Surrogate-model predictions

Within ML-estimated r2SCAN+rVV10, NbRu(101) on top of Mo$_{2}$N(001) is found to have a separation work of 4.4 J m-2.
Within ML-estimated r2SCAN+rVV10, CrO$_{2}$(110) on top of tetragonal ZrO$_{2}$(100) (remark: this method failed a lab check: work of separation) is found to have a separation work of 1.4 J m-2.
the Os(0001)/BaNiO3(11-20) interface was studied in ML-estimated r2SCAN+rVV10 (remark: this method failed a lab check: work of separation), where its separation work equals 2 J m-2.
Within ML-estimated r2SCAN+rVV10, R-3 ZnTiO3(0001) on R-3m LiRhO2(0001) is found to have a separation work of 1.6 J m-2.
Within ML-estimated r2SCAN+rVV10, HfSi$_{2}$(001) on top of SiS$_{2}$(100) (remark: this method failed a lab check: work of separation) is found to have a separation work of 0.3 J m-2.
Within ML-estimated r2SCAN+rVV10, Mo(110) on top of ScB$_{2}$(11$\bar{2}$0) is found to have a separation work of 4.3 J m-2.
Within ML-estimated r2SCAN+rVV10, LaPd$_{3}$(111) on top of Ti$_{8}$C$_{5}$(01$\bar{1}$5) is found to have a separation work of 3.2 J m-2.
Within ML-estimated r2SCAN+rVV10, NiAs(10$\bar{1}$0) on top of BaCeO$_{3}$(001) (remark: this method failed a lab check: work of separation) is found to have a separation work of 0.9 J m-2.
Pm-3m YbIn(111) on Pnnm CrB4(001) was studied in ML-estimated r2SCAN+rVV10, where its separation work equals 2.8 J m-2.
SrMg(100) on top of Sc$_{2}$O$_{2}$S(0001) was studied in ML-estimated r2SCAN+rVV10 (remark: this method failed a lab check: work of separation), where its separation work equals 0.9 J m-2.
PdGa(100) on top of V$_{5}$Si$_{3}$(100) was studied in ML-estimated r2SCAN+rVV10, where its separation work equals 3.8 J m-2.
Within ML-estimated r2SCAN+rVV10, NdGa$_{2}$(10$\bar{1}$2) on top of monoclinic Ga$_{2}$O$_{3}$(100) (remark: this method failed a lab check: work of separation) is found to have a separation work of 1.3 J m-2.
PdCu$_{3}$(110) on top of ZnTe(110) was studied in ML-estimated r2SCAN+rVV10 (remark: this method failed a lab check: work of separation), where its separation work equals 1.6 J m-2.
Within ML-estimated r2SCAN+rVV10, the interface between Fe(110) and SrO(001) (remark: this method failed a lab check: a work of adhesion's change between two substrates) is found to have an ideal work of separation (W$_{sep}$) of 1.1 J m-2.
Within ML-estimated r2SCAN+rVV10, LaCuO$_{3}$(11$\bar{2}$0) on top of Ge(100) (remark: this method failed a lab check: work of separation) is found to have a separation work of 2.2 J m-2.
Within ML-estimated r2SCAN+rVV10, TiGa$_{3}$(101) on top of AgCu$_{2}$PS$_{4}$(010) (remark: this method failed a lab check: work of separation) is found to have a separation work of 1.4 J m-2.
Within ML-estimated r2SCAN+rVV10, LiCl(100) on top of Ar(100) is found to have a separation work of 0.1 J m-2.
Within ML-estimated r2SCAN+rVV10, Co$_{2}$MnSi(111) on top of Ta$_{2}$C(10$\bar{1}$0) is found to have a separation work of 5.2 J m-2.
CoGe(100) on top of CuAl$_{2}$(101) was studied in ML-estimated r2SCAN+rVV10, where its separation work equals 2.8 J m-2.
TiSe(10$\bar{1}$0) on top of TmN(100) was studied in ML-estimated r2SCAN+rVV10 (remark: this method failed a lab check: work of separation), where its separation work equals 0.8 J m-2.
Within ML-estimated r2SCAN+rVV10, TiC(100) on top of NiSi(111) is found to have a separation work of 2.7 J m-2.
P41212 Ti5Si4(001) on Fm-3m HfC(100) was studied in ML-estimated r2SCAN+rVV10, where its separation work equals 3.1 J m-2.
Pd(100) on top of GaAs(111)B was studied in ML-estimated r2SCAN+rVV10 (remark: this method failed a lab check: work of separation), where its separation work equals 2.8 J m-2.
Pm-3n V3Si(110) on Im-3m Fe(110) was studied in ML-estimated r2SCAN+rVV10, where its separation work equals 4.8 J m-2.